Ge/SiGe (Ge fraction 0.875), (001) orientation, at the in-plane lattice constant of GaAs
functional: ML-HSE06 + spin-orbit coupling
remark: this method failed a lab check
valence band offset Ev(first layer) − Ev(second layer): 0.1 eV

ZnBa2PN (space group P6_3), at 300 kelvin
functional: ML-r²SCAN+rVV10
monoisotopic lattice thermal conductivity: 2.6 W m⁻¹ K⁻¹

hafnium cobalt boride (HfCoB) (space group Cmcm)
functional: ML-r²SCAN, quasi-harmonic to first order
r²SCAN orientation-averaged coefficient of linear thermal expansion at room temperature: 7 ×10⁻⁶ K⁻¹

zirconium iron silicide (ZrFeSi3) (space group P6_3/mmc)
functional: ML-r²SCAN
predicted E_gap: 0.0 eV